Ga₃Cr gate on a-ZrO₂
functional: ML-r²SCAN
remark: a learned potential made the glass; this method failed a lab check
effective metal work function: 3.92 eV

Fm-3m PbS(100) on Cmce Bi2TeO6(111)
functional: ML-r2SCAN+rVV10 with HSE06 band edges
Ev(PbS) - Ev(Bi₂TeO₆): 2.59 eV

Rb2KYH6 (P21), (001) surface
functional: ML-r²SCAN
ionisation energy: 4.09 eV

Nb₅Sr₉N₄O₇ (P3m1, no. 156)
functional: ML-r²SCAN
bulk modulus: 111 GPa

Rb₅IO₆ (C2/m, no. 12)
functional: ML-HSE
predicted VBM–CBM gap: 3.24 eV

InTiNi₂ (Amm2, no. 38), (011) surface
functional: ML-r²SCAN
work function Φ: 4.29 eV

Au (Fm-3m), dilute Bi solute
functional: ML-r²SCAN
solution energy referenced to the solute's elemental chemical potential: 0.75 eV

Al₃N₄H₃ (P2₁, no. 4), neutral missing N atom (VN), N-rich
functional: ML-r²SCAN
E_form: 4.02 eV

KMoO2(AsO3)3 (C2)
functional: ML-r²SCAN
remark: without LO-TO splitting
highest-frequency Γ mode without LO–TO splitting: 1024 1/cm

YCuSn₃GeAu₃C₃ (P6₃/mmc, no. 194)
functional: ML-r²SCAN
predicted VBM–CBM gap: 0.00 eV

MoPt3 (Pnma)
functional: ML-r²SCAN
E_f: -0.26 eV atom⁻¹

LaMnAl11O19 (F222)
functional: ML-r2SCAN+U
average electron effective mass: 0.61 m_e

HgAg₂GeS₄ (Pc, no. 7), Te atom occupying a Ge lattice site (TeGe), in the growth that favours it most
functional: ML-r2SCAN with HSE06 band edges
remark: further charges may be stable
formation energy with the Fermi level at midgap: 1.30 eV

bilayer SnBi2Se2Ge2
functional: ML-r2SCAN+rVV10
remark: this method failed a lab check
interlayer separation energy: 0.372 J/m^2

amorphous Ge₀.₅₆Sc₀.₄₄O₁.₃₈₄N₀.₂₆₄
functional: ML-r²SCAN
remark: a learned potential made the glass
ΔEf: -2.43 eV atom⁻¹

Al₆Ba₃Ge₂O₁₆ (P1, no. 1), (21̄0) surface
functional: ML-r²SCAN
surface energy σ: 1.25 J/m^2

Ta₂AuF₁₂ (P1̄, no. 2), (100) surface, from the bulk band edges
functional: ML-HSE
ionisation energy: 10.40 eV

Co₇₁B₂₀Mo₉ glass
functional: ML-r²SCAN
remark: a learned potential made the glass; the modulus is about 15% above a fully relaxed glass's
modulus of elasticity in tension: 185 GPa

K2VO2F3 (Pnma)
functional: ML-r²SCAN
modulus of elasticity in shear: 16.8 GPa

amorphous Ga₂₃Co₁₈P₇Se₅₂
functional: ML-r2SCAN with HSE06's shift
remark: a learned potential made the glass; this method failed a lab check
predicted Tauc band gap: 1.77 eV

amorphous 65SiO₂-22.9Al₂O₃-4.5Y₂O₃-7.6SrO (mol%)
functional: an ML model of a learned potential
mass density (ρ): 2.75 g cm⁻³

Zn₀.₄₃₇₅Cd₀.₃₁₂₅Mg₀.₂₅S₀.₁₂₅Te₀.₈₇₅/Zn₀.₆₂₅Cd₀.₃₇₅S₀.₀₆₂₅Se₀.₆₂₅Te₀.₃₁₂₅ heterojunction, (001) orientation, at the in-plane lattice constant of GaAs₀.₃₇₅Sb₀.₆₂₅
functional: ML-HSE06+SOC
remark: this method failed a lab check
Ev(Zn₀.₄₃₇₅Cd₀.₃₁₂₅Mg₀.₂₅S₀.₁₂₅Te₀.₈₇₅) - Ev(Zn₀.₆₂₅Cd₀.₃₇₅S₀.₀₆₂₅Se₀.₆₂₅Te₀.₃₁₂₅): 0.37 eV

amorphous 66.7Ta₂O₅-33.3SiO₂ (mol%)
functional: ML-r²SCAN
remark: a learned potential made the glass
predicted electronic band gap taking tail states into account: 3.72 eV

Zr₃LaN₅ (C2/m, no. 12), (110) surface
functional: ML-r²SCAN
surface energy σ: 1.38 J/m^2

ZnSe(110) with a Hf₃Si₂ overlayer
functional: ML-r2SCAN with HSE06 band edges
remark: this method failed a lab check
Ec − EF at the interface: 0.61 eV

crystalline WZrC2 on amorphous HfO2
functional: ML-r²SCAN
remark: a learned potential made the glass; this method failed a lab check
effective metal work function: 4.00 eV

amorphous 44.2Ta₂O₅-22.5Al₂O₃-33.3HfO₂ (mol%)
functional: ML-r2SCAN with HSE06's shift
remark: a learned potential made the glass; this method failed a lab check
predicted Tauc band gap: 4.85 eV

Ni(111) on Al2SiO5(001) (andalusite structure)
functional: ML-r2SCAN+rVV10 with HSE06 band edges
Ec − EF at the interface: 3.72 eV

amorphous Ni32Ta24Ga23Zn21 oxide
functional: ML-r2SCAN+rVV10
remark: a learned potential made the glass
energy of formation: -2.20 eV atom⁻¹

RuSm₂LiO₆ (P2₁/c, no. 14)
functional: ML-r²SCAN
average electron effective mass: 3.7 m_e

film of hexagonal CdS(101̄0) on rutile CoF₂(100)
functional: ML-r2SCAN+rVV10 with HSE06 band edges
Ev(CdS) - Ev(CoF₂): 0.83 eV

NaSb3O8 (C2/m)
functional: ML-r2SCAN+rVV10
bulk modulus: 113 GPa